| crystal | space group | theory | reflectance (dip in reflectance) [%] |
|---|---|---|---|
| SrNiSiN | Cmcm, orthorhombic | ML-r2SCAN | 28.4 |
| ErCuSi | P63/mmc | ML-r2SCAN | 26.2 |
| ScCuAu4 | Pmma, orthorhombic | ML-r2SCAN | 45.7 |
| La4InCo | F-43m, cubic | ML-r2SCAN | 57.4 |
| Y3Zr10Pd12Rh3 | P4/mmm | ML-r2SCAN | 38.2 |
| AgAu3In | P2_1/m, monoclinic | ML-r2SCAN | 57.7 |
| BaIn2As | Amm2, orthorhombic | ML-r2SCAN+rVV10 | 47.2 |
| Mg2CuGa5 | Pbam, orthorhombic | ML-r2SCAN | 79.4 |
| Cr6MnGe2 | P-62m, hexagonal | ML-r2SCAN | 46.3 |
| Sc6Bi2P | P-62m, hexagonal | ML-r2SCAN | 35.5 |
| Zr2TiFe3 | Pmmn, orthorhombic | ML-r2SCAN | 49.3 |
| PmCu2Al3 | C2/m, monoclinic | ML-r2SCAN | 52.1 |
| LaGeTeO6 | P312, trigonal | ML-r2SCAN | 10.5 |
| ZrY4Ni2 | P6_3/mcm, hexagonal | ML-r2SCAN | 48.9 |
| Y4AsTe3 | I4/mmm, tetragonal | ML-r2SCAN+rVV10 | 12.5 |
| ScMgGa2 | Cmcm, orthorhombic | ML-r2SCAN | 51.8 |
| LaAgRh | Imma, orthorhombic | ML-r2SCAN | 51.1 |
| Zr3TaO | P-6m2, hexagonal | ML-r2SCAN | 51.7 |
| TiNbFeRu | P4mm, tetragonal | ML-r2SCAN | 53.9 |
| cupric selenide | F-43m, cubic | ML-r2SCAN | 6.8 |
| ordered AuGa0.25Al0.75 | Pmma, orthorhombic | ML-r2SCAN | 68.2 |
| Y6AuGe2 | P-62m, hexagonal | ML-r2SCAN | 37.9 |
| ordered Ba0.25Ca0.75Mg2 | R3m, rhombohedral | ML-r2SCAN | 51.7 |
| SrNi | Pnma, orthorhombic | ML-r2SCAN | 46.7 |